Approximate values from a learned model for real and hypothetical materials:

TiCr3C4 (001) (space group Cmmm) by ML-LDA => surface energy σ 2.12 J/m²